Estimated by a model fitted to DFT

| crystal | space group | system | theory | result |
|---|---|---|---|---|
| 4H-SiC | - | boron substituting for silicon next to ruthenium in place of one carbon atom | ML-estimated HSE06 | fixed-charge binding energy (q = 0) 1.99 eV |
| monoclinic HfO2 | P21/c | S on O's site next to interstitial vanadium (V, which isn't a vacancy) | surrogate HSE06 | binding energy (positive if they attract) (S_O(+2) + vanadium_i(+3) → S_O–vanadium_i(+5)) -0.79 eV |